We used a machine-learned model to estimate what the named method would give for every value below; these are not calculations or measurements. Some random noise has been added.

The ML-estimated HSE06 number for the trap binding energy (last interstitial only, all species neutral, positive if trapped) of an extra Hf atom between lattice sites held at a vacancy whose nearest neighbours include three S in silicon is about 2.42 eV.
Using ML-estimated r2SCAN+rVV10, we find that the work of separation after relaxation for the interface between Tl(0001) and Pd2Si(0001) (Fe2P structure) containing O at 1.00 monolayer coverage (remark: this method has passed no lab check, and failed one on pairs that react) is 1.3 J/m2.
The ML-estimated r2SCAN number for the interfacial work of separation of Ni(111) bonded to Al2O3(100) (β-gallia structure) with 1.2e15 atoms/cm² of H in between (remark: not checked against measurements) is 0.1 J/m2.
If ML-estimated r2SCAN is used for an interface holding H at 0.70 monolayer coverage between Co(0001) and TiC(110) (rock salt structure) (remark: not checked against measurements), the resulting work of separation is about 3.3 J/m².
What does ML-estimated HSE06 give for the binding energy (drop in energy from two distant neutral defects to one neutral pair) of the nearest-neighbour pair of one C atom in place of a host O atom and interstitial O in rock-salt MgO? about 2.73 eV.
The pair binding energy (neutral charge states, negative if unbound) obtained with ML-estimated HSE06 for a single Fe interstitial with the Sc_i defect as its nearest neighbour in Hf0.5Zr0.5O2 in hafnia's polar orthorhombic form, with Hf and Zr in alternate (001) planes is about 0.31 eV.
